Machine-learning estimates, not calculations

## cubic HfRu(110)/hexagonal Ta2GaC(0001) stack
ML-r2SCAN+rVV10 results
W_sep: 4.79 J/m^2

## cubic TiRu(100)/cubic SrHg(100) stack
ML-r2SCAN+rVV10 results
W_sep: 2.34 J/m^2